ML estimates for possibly hypothetical materials (not simulated directly).

When YGa₃Ni₃Ge₃Pt (I4mm) is calculated with ML-r2SCAN, the Poisson ratio is 0.338. When Ga4GeSb2Se (I-42m) is calculated with ML-r2SCAN+rVV10 and r2SCAN, the largest shear d is 8.7 pC/N.